These notes report only estimates from a machine-learned model of what the named methods would give, not calculations or measurements. Some random noise has been added.

If ML-predicted r²SCAN is used for C on the Si sublattice sitting between the CaGe film and the Si(110) surface (remark: an idealized interface), the resulting segregation energy (final minus initial energy as the dopant leaves the semiconductor interior for the best interface site) is -0.5 eV.
The interfacial segregation energy obtained with ML-predicted r²SCAN for one Ag atom in an interstitial position at the plane of contact between YGe (CrB type) and Si(001) (remark: an idealized interface) is -2.0 eV.
The ML-predicted r²SCAN data give the interface segregation energy (referenced to the dopant inside the semiconductor, negative if the best interface site attracts it) for the Pt_i defect placed at the a-SiO2-on-SiGe3(001) interface (remark: an idealized interface; a learned potential made the glass) as about -1.1 eV.
We report the ML-predicted r²SCAN segregation energy per dopant atom for an extra vanadium atom between lattice sites at the junction of ScZn (relaxed from COD 1527719) and Si(001) (remark: an idealized interface) as -3.05 eV.
[ML-predicted r²SCAN] The interface segregation energy (referenced to the dopant inside the semiconductor, negative if the best interface site attracts it) for an interstitial F atom at the interface of SiGe(001) with an overlayer of Hf (remark: an idealized interface) is about -1.23 eV.
ML-predicted r²SCAN | WNi4 on Ge(111) with Co at an interstitial site at the interface (remark: an idealized interface) | dopant segregation energy (best interface site relative to the semiconductor interior, negative if the interface is preferred) | -1.78 eV
We consider an extra Pd atom between lattice sites at an interface site in the Pd (fcc)/Si(110) stack (remark: an idealized interface), for which the ML-predicted r²SCAN segregation energy per atom (most stable interface position minus a position inside the semiconductor) is -1.8 eV.
ML-predicted r²SCAN | the Nb/Ge(111) interface with an extra Cl atom between lattice sites (remark: an idealized interface) | dopant segregation energy | -3.2 eV
[ML-predicted r²SCAN] The interfacial segregation energy (energy at the preferred interface site, taking the semiconductor interior as zero) for interstitial Ru at the Si(001) face beneath a layer of AuAl2 (remark: an idealized interface) is -2.23 eV.
Within the ML-predicted r²SCAN approximation, the interfacial dopant segregation energy for the Pd_i defect at the junction of ScSb (relaxed from COD 1527139) and Ge(001) (remark: an idealized interface) takes the value -1.79 eV.
Note that the ML-predicted r²SCAN segregation energy (dopant energy at the best interface site minus that inside the semiconductor) for Nb at an interstitial site at the interface between Hf3Ge2 and Si(001) (remark: an idealized interface) is about -2.6 eV.
